Estimates, from a fitted model

compound | ML-estimated highest phonon frequency [cm⁻¹]
CsMn0.81Sn1.19O4: 804
NiC2: 1065
Co2Ge3O8: 799
Na2ErSbH8: 1710
CeCrOSe2: 437
Hf0.98Zr0.02: 123
Sr2NiSO6: 1055
Hg0.9Zn0.1S: 337